Q: What does ML-r²SCAN+rVV10 give for a-GeO0.545N0.97 (remark: a learned potential made the glass)?
A: The formation energy is -0.73 eV/atom.